ML estimates for possibly hypothetical materials:

Q: What does ML-r2SCAN+U give for Te6VCrO8 (P4/mmm)?
A: The product of resistivity and electron mean free path along the least favourable axis is 192 ×10⁻¹⁶ Ω m².

Q: What does ML-DFT-r2SCAN give for Ac2Ga3Si2Zr (Pmmn)?
A: The product of resistivity and electron mean free path along the least favourable axis is 50.1 ×10⁻¹⁶ Ω m².